Learned estimates of DFT results

ML-r2SCAN meta-GGA gives a (10-14) slab of silver bismuth selenide (AgBiSe2) (R-3m, rhombohedral) (from the bulk band edges) an ionization potential (IP) of 4.51 eV.

ML-r2SCAN meta-GGA predicts that a (110) slab of antimony pentoxide (Sb2O5) (C2/c, monoclinic) (from the bulk band edges) has an ionization potential (IP) of 7.48 eV.

ML-r2SCAN meta-GGA gives La1 O1 S2 Sc1(013) (Pnma, orthorhombic) (from the bulk band edges) an ionization potential (IP) of 5.77 eV.

ML-HSE06 hybrid DFT gives Al3 N1 O3(010) (Pnma, orthorhombic) (from the bulk band edges) an ionization potential (IP) of 7.35 eV.

ML-HSE06 hybrid DFT gives the (001) surface of ZnP2N4 (Cmcm) (from the bulk band edges) an ionization potential (IP) of 7.15 eV.

ML-HSE06 hybrid DFT gives a (101) slab of distrontium silicide (Sr2Si) (Pnma, orthorhombic) (from the bulk band edges) an ionization potential (IP) of 2.81 eV.

ML-r²SCAN+rVV10 predicts that a (110) slab of Ba2Sr2Sn3O10 (barium strontium tin oxide) (Cmce, orthorhombic) (from the bulk band edges) has an ionization potential (IP) of 5.72 eV.

ML-r2SCAN meta-GGA predicts that a (01-11) slab of indium sulfide (In2S3) (P3121, trigonal) (from the bulk band edges) has an ionization potential (IP) of 6.50 eV.